ML-DFT (r2SCAN) gives the (110) surface of CdGa6SiAs8 (F-43m) an ionization potential of 5.12 eV.